All values below are estimates from a machine-learned model of what the named method would give, not calculations or measurements. Some random noise has been added.

Estimated impurity-modified work of separation for MnP-type NiGe(210) coated with Fe(110), with C at 0.53 monolayer coverage at the boundary (remark: not checked against measurements) (surrogate r2SCAN): about 2.14 J/m2.
Method: surrogate r2SCAN+rVV10; property: work of separation (relaxed separated slabs minus the joined interface, per unit area, with the impurity on its preferred side); structure: the W(110)/V-ended V3Si(001) (A15 structure) interface after the addition of 0.50 ML of Si (remark: this method has passed no lab check, and failed one on pairs that react); value: about 4.53 J/m².
Based on surrogate r2SCAN+rVV10, the relaxed separation work (lower of the values for leaving the impurity on the film or on the substrate) for the Sc(0001)/TaN-ended TaN(0001) (ε-TaN structure) interface after the addition of 12.9 atoms/nm² of Cl (remark: this method has passed no lab check, and failed one on pairs that react) is estimated at 0.6 J/m².
The short answer is that the surrogate r2SCAN+rVV10 relaxed work of separation (cost per unit area of detaching the film, with the impurity on the more favourable face) for Pt(111)/corundum-type Al2O3(0001) with 3/4 ML of S between film and substrate (remark: this method failed a lab check: a work of adhesion's change between two substrates) is 0.4 J/m².
For rhombohedral oxyfluoride-type YOF(0001) coated with Au(111), with Mg at a coverage of 0.14 ML at the boundary (remark: not checked against measurements), the work of separation (relaxed separated slabs minus the joined interface, per unit area, with the impurity on its preferred side) at the surrogate r2SCAN level of theory is 0.49 J/m2.
The surrogate r2SCAN functional places the work of separation after relaxation for Ir(111) on corundum-type In2O3(0001) with N at 12.7 atoms per nm² where the two meet (remark: not checked against measurements) at about 0.03 J/m².
System: the interface between Al(111) and AlF3(01-12) (rhombohedral trifluoride structure) containing 6.2e14 F atoms per square centimetre (remark: this method failed a lab check: a work of adhesion's change between two substrates); functional: surrogate r2SCAN+rVV10; work of separation (relaxed, with the impurity staying on whichever surface gives the lower energy): 1.3 J/m2.
Method: surrogate r2SCAN+rVV10; property: work of adhesion (energy per area to part the interface into relaxed surfaces, leaving the impurity where the energy is lower); structure: Ni(001) on rock salt-type MgO(001) with 8.8e14 atoms/cm² of N where the two meet (remark: this method failed a lab check: a work of adhesion's change between two substrates); value: 0.9 J/m2.
Within surrogate r2SCAN, the interfacial work of separation (both surfaces relaxed, impurity retained by the one that binds it more strongly) for the interface between Bi(0001) and Sc-ended aluminium diboride-type ScB2(0001) containing 7.2 atoms/nm² of C (remark: not checked against measurements) comes to 1.1 J/m2.
Surrogate r2SCAN puts the work of adhesion (energy per area to part the interface into relaxed surfaces, leaving the impurity where the energy is lower) for Ir(111) in contact with HfO2(111) (baddeleyite structure) across an interface containing 9.2 N atoms per square nanometre (remark: not checked against measurements) at 0.2 J/m².
Modelling the Ag(001)/Mo2N(001) (anti-anatase structure) interface after the addition of Mn at a coverage of 1/3 ML (remark: this method has passed no lab check, and failed one on pairs that react) with surrogate r2SCAN+rVV10, one finds that the interfacial work of separation is 2.5 J/m2.
